Surrogate-model predictions

{"compound": "V (110) (Im-3m) covered by ZrGe (001) (Pnma)", "method": "ML-predicted r²SCAN+rVV10", "work of separation [J/m²]": 3.53}
{"compound": "TaC (100) (Fm-3m) covered by PtSn (10-10) (P63/mmc)", "method": "ML-predicted r²SCAN+rVV10", "work of separation [J/m²]": 1.26}
{"compound": "GaN (0001)B (P63mc) covered by Zr (0001) (P63/mmc)", "method": "ML-predicted r²SCAN+rVV10", "remark": "this method failed a lab check: work of separation", "work of separation [J/m²]": 4.17}
{"compound": "V2O5 (001) (P21/m) covered by Be (10-10) (P63/mmc)", "method": "ML-predicted r²SCAN+rVV10", "remark": "this method failed a lab check: work of separation", "work of separation [J/m²]": 1.93}